Sr₄P₂O(001) (I4/mmm) with a SrHCl(001) (P4/nmm) overlayer by ML-r2SCAN+rVV10 (remark: this method failed a lab check) -> work of separation 0.41 J/m²
K₂NaAl₃Ge₁₅ [P1, #1], temperature: 300 by ML-r2SCAN+rVV10 -> mean lattice thermal conductivity with one isotope of each element at 300 K by the Boltzmann equation in r2SCAN 2.22 W/(m K)
HfRh₄Ga₃ [R-3m, #166] by ML-DFT (r2SCAN) -> energy of formation -0.82 eV per atom
Ge₄TeS₃ [P-1, #2], (-112) surface, from the bulk band edges by ML-r2SCAN+rVV10 -> ionization potential 5.08 eV
C14H14N12O6La [P-1] by ML-r2SCAN+rVV10 -> shear modulus 8.1 GPa
BaSr(CO3)2 [P321], interstitial O by ML-r2SCAN with HSE06 band edges (remark: further charges may be stable) -> transition level above valence band (0/-1) 2.38 eV
Te₂Ti₄N₃ [P-3m1, #164], (01-12) surface by ML-DFT (r2SCAN) -> work function 3.90 eV
HfGaAl2 [I4/mmm], (112) surface by an ML model of the study of adsorption in HSE06 (starting from r2SCAN's structures) -> adsorption energy of O by HSE06 -1.67 eV